Surrogate-model predictions

Compound, Symmetry, Case, Theory, Remark, Result
bulk 2H-WS2, -, La_W-N_S pair, surrogate HSE06, shallow levels aren't counted, -1/-2 thermodynamic level (from VBM) 0.95 eV
fluorite CaF2, -, Na on Ca's site next to Ti on Ca's site, ML-HSE06, shallow levels aren't counted, location of ε(+2/+1) above the valence band edge 0.6 eV
zinc-blende GaAs, -, complex of S in place of one As atom and Y replacing a Ga atom, estimated HSE06, -, charge-neutral pair binding energy 0.33 eV
"SiGe, ordered as zinc blende (the real alloy is random)", -, Au substituting for Ge paired with a Cu atom at an interstitial site, ML-predicted HSE06, -, charge-conserving binding energy for Au_Ge(0) + Cu_i(+1) → Au_Ge–Cu_i(+1) 0.55 eV
B4 ZnO, -, substitutional Ni on the Zn site directly beside substitutional F on the O site, ML-estimated HSE06, -, complex binding energy with E_F at the valence band's top -0.29 eV
4H-SiC, -, C interstitial paired with a K interstitial, ML-estimated HSE06, -, complex binding energy for total charge 0 1.4 eV
ceria (CeO2), Fm-3m, Ta on Ce's site next to interstitial Cu, surrogate HSE06, -, binding energy with pair and constituents neutral 1.01 eV
diamond-cubic Ge, Fd-3m, In_Ge-Si_Ge pair, ML-predicted HSE06, -, "energy lowering upon pairing, In_Ge(-1) + Si_Ge(0) → In_Ge–Si_Ge(-1) 0 eV"
InGaZnO4, P2/m, "Mg_In-N_O pair, an ordered alloy", surrogate HSE06, -, charge-neutral pair binding energy 0.53 eV
zinc-blende AlAs, -, "Lu atom at an interstitial site, q = +3", ML-r2SCAN, -, long-range migration barrier 1.65 eV
C-type Y2O3, -, nearest-neighbour configuration of one Ti atom in place of a host Y atom and an extra N atom between lattice sites, ML-HSE06, -, binding energy for Ti_Y(0) + N_i(-2) → Ti_Y–N_i(-2) 1.22 eV
wurtzite AlN, P63mc, Cl at a site normally held by N with the Ti-on-Al substitution as its nearest neighbour, estimated HSE06, -, binding energy (positive if they attract) (Cl_N(+2) + Ti_Al(+1) → Cl_N–Ti_Al(+3)) -1.12 eV